Rough figures, taken from calculations and perturbed at random.

Note on PdS2 on HfSe2: conduction band offset ΔE_c (positive if lower in HfSe2) with approximate r²SCAN+rVV10 with HSE06 band edges is 0.5 eV.
Note that the approximate r2SCAN valence band offset ΔE_v (positive if lower in Si) for the Ge-on-Si(001) heterointerface is about 0.65 eV.
Checked the approximate PBE0 (0/+1) level relative to the valence band maximum for the Mg(Al)–N(O) complex in alpha-Al2O3 (R-3c, no. 167) and got about 1.55 eV.
For WSeS on SnS (remark: this method failed a lab check: barrier for holes), the valence band offset ΔE_v (positive if lower in WSeS) at the approximate r²SCAN+rVV10 with HSE06 band edges level of theory is 1.21 eV.
Using approximate r2SCAN, we find that the association energy (energy cost of separating the pair) for Vac(Ga)^× + F(i)′ ⇌ (Vac(Ga)-F(i))′ for the Vac(Ga)–F(i) complex in wurtzite GaN (remark: v_Ga–F_i can rearrange into a lower defect; F_i can rearrange into a lower defect) is about 1.67 eV.
In the case of Br as an interstitial at the interface of Si0.5Ge0.5 on Si(001) (1.69×10¹⁴ per cm²) (remark: the alloy is an ordered stand-in), the energy difference, interfacial interstitial minus principal interface site from approximate HSE06 is about 0.05 eV.
Property: association energy (energy cost of separating the pair) for neutral pair from neutral constituents; system: La on Hf's site next to Ti on Hf's site in HfZrO4 (Pc, an ordered alloy); approximate HSE06 value: 0.48 eV.
In approximate r²SCAN+rVV10, the work per unit area to separate the interface into two free surfaces associated with Hf3Si2(110) [P4/mbm] on ZnWO4(110) [P2/c] (remark: this method failed a lab check: work of separation) is 3.25 J/m².
Method: approximate HSE06; property: (+1/+2) level relative to the valence band maximum; structure: Li on Zn's site next to Sn on In's site in InGaZnO4 (P2/m, an ordered alloy); value: 0.7 eV.
With exchange and correlation described by approximate r2SCAN, the E_seg,min for Li dissolved in Co (hcp) at 550 K is about -0.38 eV.
The approximate r2SCAN number for the impurity energy on the Al sublattice in the first atomic plane of In0.5Al0.5P, referenced to the principal interfacial site of Sn in place of Al, Ga or In at the interface of In0.5Al0.5P on In0.5Ga0.5P(001) (1.55×10¹⁴ per cm²) is 0.1 eV.
This section concerns diffusion of interstitial palladium in θ-Al2O3 (C2/m, no. 12, neutral charge state), whose upper-bound migration barrier for 3D percolation in approximate r2SCAN is 3.02 eV.
The approximate r2SCAN functional places the energy of segregation to the interface from within InAs for H as an interstitial at the interface of InAs on GaSb(001) (1.33×10¹⁴ per cm²) at -0.1 eV.
With the approximate HSE06 with spin–orbit coupling functional, the conduction band offset ΔE_c (positive if lower in AlN) for AlN/In0.125Al0.875N on Al0.1875Ga0.8125N(0001) works out to about -0.74 eV.
The association energy (energy cost of separating the pair) for p-type limit, E_F = E_v for Li on Zn's site next to Li on Zn's site in InGaZnO4 (P2/m, an ordered alloy) (remark: the host may rearrange around Li_Zn–Li_Zn(+1); a lower state of Li_Zn–Li_Zn(+1) may be missing), according to approximate HSE06, is about 0.16 eV.
Approximate HSE06 association energy (energy cost of separating the pair) for neutral pair from neutral constituents for the Be(Si)–Ge(Si) complex in 4H-SiC: 0.36 eV.
